Estimated by a model fitted to DFT

With ML-r2SCAN+rVV10, we obtain for P63/mcm Sc5Ge3(0001) on Im-3m Ta(100) a work of separation of 2.92 J/m². With ML-r2SCAN+rVV10, we obtain for TmMg (100) with a La2BiO2 (103) overlayer a work of separation of 2.07 J/m². With ML-r2SCAN+rVV10, we obtain for Ni3S2 (10-11) with a LiPd (10-10) overlayer a work of separation of 2.28 J/m². With ML-r2SCAN+rVV10, we obtain for Ru (0001) on Mo2N (100) (remark: this method has passed no lab check, and failed one on pairs that react) a work of separation of 4.32 J/m². With ML-r2SCAN+rVV10, we obtain for Au(001) on ZrN(110) (rock salt structure) (remark: this method has passed no lab check, and failed one on pairs that react) a work of separation of 2.74 J/m². With ML-r2SCAN+rVV10, we obtain for P63/mmc MnAs(10-10) on Pnna SnWO4(010) (remark: this method failed a lab check: work of separation) a work of separation of 0.46 J/m². Calculations on F-43m GaN(100) on F-43m InAs(110) with ML-r2SCAN+rVV10 yield a work of separation of 2.34 J/m². With ML-r2SCAN+rVV10, we obtain for AgMg (110) on NaF (110) (remark: this method failed a lab check: a work of adhesion's change between two substrates) a work of separation of 0.75 J/m². With ML-r2SCAN+rVV10, we obtain for GaAs (110) with a Sc5Si3 (10-10) overlayer (remark: this method failed a lab check: work of separation) a work of separation of 2.14 J/m². With ML-r2SCAN+rVV10, we obtain for YGe (001) with an Al (111) overlayer a work of separation of 1.62 J/m². With ML-r2SCAN+rVV10, we obtain for V3Si (110) with a NbSe2 (0001) overlayer a work of separation of 2.55 J/m². With ML-r2SCAN+rVV10, we obtain for LaCrO3 (100) with a Sc3InN (110) overlayer (remark: this method failed a lab check: work of separation) a work of separation of 2.62 J/m².